Approximate values: calculated results with some random noise added.

With approximate HSE06, the pair binding energy (positive means attraction) for neutral defects for a H<sub>i</sub>-H<sub>i</sub> pair in rutile (TiO<sub>2</sub>) (remark: sensitive to the host's soft mode) is -0.1 eV.
Here the pair binding energy (positive means attraction) for (Ge<sub>Zr</sub>–Ge<sub>Zr</sub>)<sup>0</sup> from Ge<sub>Zr</sub><sup>0</sup> + Ge<sub>Zr</sub><sup>0</sup> for a Ge<sub>Zr</sub>-Ge<sub>Zr</sub> pair in monoclinic ZrO<sub>2</sub> (P2<sub>1</sub>/c, monoclinic) is given by approximate PBE0 as 0.75 eV.
What does approximate HSE06 give for the E<sub>CBM</sub> - E(+2/+1) of an Al<sub>Si</sub>-Cl<sub>C</sub> pair in 4H-SiC (P6<sub>3</sub>mc, hexagonal)? about 1.0 eV.
For F_i at the Ge/Si(001) heterointerface (1.69 x 10^14 cm^-2), the approximate HSE06 segregation energy from bulk Si is about -0.07 eV.
According to approximate HSE06 + spin-orbit coupling, the valence band offset (first layer relative to the second layer) for In0.5Ga0.5As0.25P0.75/Ge on GaAs(110) equals about -1.0 eV.
In the approximate HSE06 description of Be on Ga's site next to Fe on Ga's site in beta-Ga2O3 (C2/m), the E<sub>CBM</sub> - E(0/-1) is about 3.17 eV.
Approximate r2SCAN+rVV10 with HSE06 band edges conduction band offset (film relative to the substrate) for P-3m1 SrZn<sub>2</sub>As<sub>2</sub>(0001) on Fd-3m Ge(111): -0.1 eV.
The approximate r2SCAN+rVV10 data give the work of separation for a P2<sub>1</sub>3 PdGa(100)/P-6m2 TaN(11-20) stack as 2.86 J/m².
